Surrogate-model predictions

At the ML-estimated r2SCAN+rVV10 level, P$\bar{3}$m1 hafnium ditelluride (0001)/P$\bar{3}$m1 tin disulfide (0001) (remark: this method failed a lab check: work of separation) shows an interfacial work of separation of 0.21 J/m².
According to ML-estimated r2SCAN+rVV10, R3m indium monoselenide (0001)/F$\bar{4}$3m boron nitride (111)B has an interfacial work of separation of 0.45 J/m².
According to ML-estimated r2SCAN+rVV10, Fm-3m ScSe(100) on C2/m CuAl(001) has an interfacial work of separation of 1.63 J/m².
According to ML-estimated r2SCAN+rVV10, P6$_3$/mmc ruthenium(10$\bar{1}$0)/Pnma palladium monogermanide (111) has an interfacial work of separation of 4.05 J/m².
According to ML-estimated r2SCAN+rVV10, Fm-3m Ag(110) on Fd-3m Ge(111) (remark: this method failed a lab check: work of separation) has an interfacial work of separation of 1.78 J/m².
At the ML-estimated r2SCAN+rVV10 level, P4/mmm TaRu(101)/Pm$\bar{3}$m PdCu$_3$(100) shows an interfacial work of separation of 4.05 J/m².
At the ML-estimated r2SCAN+rVV10 level, Pm-3m MgAu(111) on I4/mcm Zr2Ni(110) shows an interfacial work of separation of 2.95 J/m².
At the ML-estimated r2SCAN+rVV10 level, P-62m Pt2Ge(10-11) on Pm-3n W(110) shows an interfacial work of separation of 4.66 J/m².
According to ML-estimated r2SCAN+rVV10, P6$_3$/mmc carbon(0001)/Fm$\bar{3}$m thorium(111) has an interfacial work of separation of 0.82 J/m².
According to ML-estimated r2SCAN+rVV10, I4/mmm indium(001)/Cmcm vanadium monoboride (010) has an interfacial work of separation of 3.15 J/m².
At the ML-estimated r2SCAN+rVV10 level, the indium(101)/anti-CdI2-type diniobium carbide (01$\bar{1}$2) interface (remark: this method has passed no lab check, and failed one on pairs that react) shows an interfacial work of separation of 2.62 J/m².
At the ML-estimated r2SCAN+rVV10 level, Fm-3m Co(100) on I4/mcm Fe2B(001) shows an interfacial work of separation of 5.75 J/m².
At the ML-estimated r2SCAN+rVV10 level, P$\bar{3}$m1 platinum diselenide (0001)/P6$_3$/mmc tungsten diselenide (0001) (remark: this method failed a lab check: work of separation) shows an interfacial work of separation of 0.33 J/m².
At the ML-estimated r2SCAN+rVV10 level, Pm$\bar{3}$m LaPb$_3$(111)/P6$_3$/mmc niobium diselenide (0001) shows an interfacial work of separation of 1.01 J/m².
At the ML-estimated r2SCAN+rVV10 level, Pm$\bar{3}$m CoGa(110)/I4$_1$/amd Zr$_9$S$_2$(101) shows an interfacial work of separation of 3.3 J/m².
At the ML-estimated r2SCAN+rVV10 level, Fm$\bar{3}$m silver(111)/P4$_1$2$_1$2 tellurium dioxide (101) (remark: this method failed a lab check: work of separation) shows an interfacial work of separation of 0.68 J/m².
At the ML-estimated r2SCAN+rVV10 level, Im$\bar{3}$m potassium(100)/P$\bar{1}$ HZO(101) [baddeleyite (-101)] (remark: this method failed a lab check: work of separation) shows an interfacial work of separation of 0.72 J/m².
According to ML-estimated r2SCAN+rVV10, P6$_3$/mcm Sc$_5$Si$_3$(0001)/P$\bar{3}$m1 Ag$_2$BaS$_2$(0001) (remark: this method failed a lab check: work of separation) has an interfacial work of separation of 2.71 J/m².
According to ML-estimated r2SCAN+rVV10, Fm-3m HgPo(100) on Pm-3m TiRu(110) has an interfacial work of separation of 2.53 J/m².
At the ML-estimated r2SCAN+rVV10 level, R$\bar{3}$m KPrO$_2$(10$\bar{1}$4)/F$\bar{4}$3m zinc sulfide (100) shows an interfacial work of separation of 1.05 J/m².
According to ML-estimated r2SCAN+rVV10, I4/mcm dizirconium silicide (101)/P6$_3$/mmc PtSb(10$\bar{1}$1) has an interfacial work of separation of 3.39 J/m².
According to ML-estimated r2SCAN+rVV10, Pbcm lead(II) oxide (100)/P2$_1$/c zirconia(110) has an interfacial work of separation of 0.71 J/m².
According to ML-estimated r2SCAN+rVV10, P4/mmm TaRu(101)/Fm$\bar{3}$m cobalt disilicide (110) has an interfacial work of separation of 4.63 J/m².
At the ML-estimated r2SCAN+rVV10 level, I4/mcm Cr5B3(001) on P-3m1 CaMg2As2(0001) (remark: this method failed a lab check: work of separation) shows an interfacial work of separation of 2.13 J/m².
According to ML-estimated r2SCAN+rVV10, P6$_4$22 tantalum disilicide (10$\bar{1}$1)/P4$_1$2$_1$2 tellurium dioxide (100) (remark: this method failed a lab check: work of separation) has an interfacial work of separation of 1.53 J/m².
At the ML-estimated r2SCAN+rVV10 level, Pm-3m Fe4N(110) on Cmcm ScGe2(010) shows an interfacial work of separation of 3.54 J/m².
According to ML-estimated r2SCAN+rVV10, C2/m Ni3Sn4(001) on Pnma SrNbO3(010) has an interfacial work of separation of 1.74 J/m².
At the ML-estimated r2SCAN+rVV10 level, Pnma IrGe(011)/Fd$\bar{3}$m carbon(100) (remark: this method failed a lab check: work of separation) shows an interfacial work of separation of 3.52 J/m².
At the ML-estimated r2SCAN+rVV10 level, Pm$\bar{3}$m Pd$_3$Sn(111)/P$\bar{3}$m1 SrMg$_2$Sb$_2$(0001) (remark: this method failed a lab check: work of separation) shows an interfacial work of separation of 1.39 J/m².
At the ML-estimated r2SCAN+rVV10 level, Pnma dinickel germanide (100)/Fm$\bar{3}$m cesium zirconium chloride (100) (remark: this method failed a lab check: work of separation) shows an interfacial work of separation of 0.44 J/m².
According to ML-estimated r2SCAN+rVV10, I$\bar{4}$3d yttrium sesquicarbide (110)/P$\bar{6}$m2 niobium nitride (10$\bar{1}$1) has an interfacial work of separation of 2.83 J/m².
At the ML-estimated r2SCAN+rVV10 level, P4/mmm MnIr(112)/P$\bar{3}$m1 SrMg$_2$As$_2$(0001) (remark: this method failed a lab check: work of separation) shows an interfacial work of separation of 2.28 J/m².